- Ga3Ca4Sr2Sb3O18 (space group P2): ML-r2SCAN meta-GGA hydrostatic bulk modulus 158 GPa
- Ca(111) on Ca-ended CaSnO3(010) (orthorhombic perovskite structure): ML-r²SCAN+rVV10 (remark: this method failed a lab check) work of adhesion (at most twice the metal's surface energy) 1.09 J/m²